Estimated by a model fitted to DFT

Crystal & Theory & Remark & Work of separation [J m-2] \\
\hline
tetragonal Mo$_{5}$Si$_{3}$ (101)/CuAu-type NbIr (101) interface & ML-predicted r²SCAN+rVV10 & - & 4.62 \\
P-6m2 MoP(10-11) on Cmcm Hf3AlN(010) & ML-predicted r²SCAN+rVV10 & - & 5.01 \\
P63/mmc Zr2InN(0001) on Pbca ZnAs(010) & ML-predicted r²SCAN+rVV10 & this method failed a lab check: work of separation & 2.92 \\
cubic ZnS (110)/rhombohedral NaLuS$_{2}$ (10-14) interface & ML-predicted r²SCAN+rVV10 & - & 0.72 \\
rhombohedral SmSI (0001)/orthorhombic YF$_{3}$ (101) interface & ML-predicted r²SCAN+rVV10 & - & 0.22 \\
NbB (010)/CuPd (110) interface & ML-predicted r²SCAN+rVV10 & this method has passed no lab check, and failed one on pairs that react & 4.16 \\
Ru-terminated RuSi (111)/Tl (0001) interface & ML-predicted r²SCAN+rVV10 & this method has passed no lab check, and failed one on pairs that react & 1.86 \\
Cu3Au-type VIr$_{3}$ (110)/hexagonal Mg (0001) interface & ML-predicted r²SCAN+rVV10 & - & 3.7 \\
γ-Ni (100)/tetragonal CuAl$_{2}$ (101) interface & ML-predicted r²SCAN+rVV10 & - & 4.26 \\
cubic ScPt$_{3}$ (100)/orthorhombic PtGe$_{2}$ (110) interface & ML-predicted r²SCAN+rVV10 & - & 3.2 \\
tetragonal CdSnAs$_{2}$ (110)/tetragonal AgInSe$_{2}$ (110) interface & ML-predicted r²SCAN+rVV10 & - & 1.07 \\
orthorhombic perovskite YScO$_{3}$ (100)/tetragonal Si$_{3}$Ge (112) [diamond structure (110)] interface & ML-predicted r²SCAN+rVV10 & - & 1.9 \\
tetragonal K$_{2}$PdCl$_{4}$ (201)/rosiaite-type PbSb$_{2}$O$_{6}$ (10-11) interface & ML-predicted r²SCAN+rVV10 & - & 0.41 \\
orthorhombic MgTi$_{2}$O$_{5}$ (001)/cubic Ge (100) interface & ML-predicted r²SCAN+rVV10 & - & 0.76 \\
B-terminated MgB$_{2}$ (10−14)/Pd (001) interface & ML-predicted r²SCAN+rVV10 & this method has passed no lab check, and failed one on pairs that react & 3.96 \\
cubic Ba$_{3}$SnO (110)/cubic LuMg (110) interface & ML-predicted r²SCAN+rVV10 & - & 0.82 \\
B2 PrHg (110)/orthorhombic Rb$_{2}$Se$_{3}$ (010) interface & ML-predicted r²SCAN+rVV10 & this method failed a lab check: work of separation & 1.32 \\
FeB-type ZrGe (010)/hexagonal ZrB$_{2}$ (10-11) interface & ML-predicted r²SCAN+rVV10 & - & 2.89 \\
tetragonal ZnGeAs$_{2}$ (110)/tetragonal Si$_{3}$Ge (112) [diamond structure (110)] interface & ML-predicted r²SCAN+rVV10 & - & 2.45 \\
tetragonal Nb$_{5}$Te$_{4}$ (110)/trigonal Li$_{2}$CeP$_{2}$ (0001) interface & ML-predicted r²SCAN+rVV10 & this method failed a lab check: work of separation & 0.36 \\
hexagonal Ta$_{2}$AlC (0001)/hexagonal LaGa$_{2}$ (0001) interface & ML-predicted r²SCAN+rVV10 & - & 3.93 \\
C15 PrPt$_{2}$ (100)/orthorhombic RuB$_{2}$ (001) interface & ML-predicted r²SCAN+rVV10 & - & 3.31 \\
P63/mmc Ru(10-11) on P63/mcm Y5Si3(10-10) & ML-predicted r²SCAN+rVV10 & - & 4.62 \\
orthorhombic CaTiO$_{3}$ (100)/trigonal BaSb$_{2}$O$_{6}$ (10-11) interface & ML-predicted r²SCAN+rVV10 & - & 0.94 \\